Formula & Symmetry & Case & Functional & Remark & Result \\
\hline
CaGe on SiGe(110) & - & - & ML-r2SCAN with HSE06 band edges & this method failed a lab check & electron barrier 0.75 eV \\
Gd$_2$O$_3$ (110)/XeIF$_7$ (112) & - & - & ML-r2SCAN+rVV10 with HSE06 band edges & 4f levels left out & valence offset (film less substrate) 1.30 eV \\
CuInZr$_4$Se$_8$ & F$\bar{4}$3m & neutral selenium vacancy, Se-rich & ML-r²SCAN & - & defect formation energy 3.16 eV \\
TlTm$_2$Cu$_3$Se$_5$ & Cmcm & neutral thallium vacancy, Tl-rich & ML-r²SCAN & - & defect formation energy 0.83 eV \\
HfAu$_2$Cu$_2$Ga$_2$O & R3m & - & ML-r2SCAN+rVV10 & - & bulk modulus 144 GPa \\
MnZn$_5$ & Amm2 & - & ML-r²SCAN & - & bulk modulus 90 GPa \\
CsAuTe$_3$ & C2/c & - & ML-r2SCAN+rVV10 & - & hole mass 0.59 m_e \\
Ho8PdTa7O31C & P1 & (10-2) surface & ML-r²SCAN & - & surface energy 1.22 J/m2 \\
Zr2TiC2 & C2/m & (010) surface & an ML model of the study of adsorption in HSE06+D4 (starting from r2SCAN's structures) & - & adsorption energy of H by HSE06+D4 -1.25 eV \\
In$_2$Ge$_3$N$_4$(0 1 2) surface & P2$_1$/m & - & ML-r²SCAN & - & surface energy 0.71 J/m2 \\
CdSiAt$_2$ & I$\bar{4}$2d & astatine vacancy & ML-r2SCAN with HSE06 band edges & further charges may be stable & transition level above valence band (0/-1) 1.04 eV \\
La$_2$CoFeO$_6$ & P2$_1$/c & - & ML-r2SCAN+U & without LO-TO splitting & top optical phonon 661 cm-1 \\
SnMg2O4 & Fd-3m & (100) surface & an ML model of the study of adsorption in HSE06 (starting from r2SCAN's structures) & - & adsorption energy of OH by HSE06 1.10 eV \\
Zr$_4$TaZn$_5$ & P6$_3$/mmc & - & ML-r²SCAN & - & estimated band gap 0.00 eV \\
Sm2MgSiO6 & P21/c & - & ML-r2SCAN0 & - & electronic permittivity 3.64 \\
Gd$_2$BeSiO$_6$ & R$\bar{3}$ & - & ML-r2SCAN+U & - & mean electron mass 10.2 m_e \\